These calculated values have been blurred a little, so none is exact

monoclinic HfO₂ [P2₁/c, monoclinic], Si_Hf by approximate HSE06 hybrid DFT => (0/+) defect level above the top of the valence band 0.83 eV